Estimated by a model fitted to DFT

Task: estimate the estimated HSE result for the C–vacancy pair moving on the Si sublattice in diamond-cubic Si (Fd-3m) (q = 0).
Answer: migration barrier 2.72 eV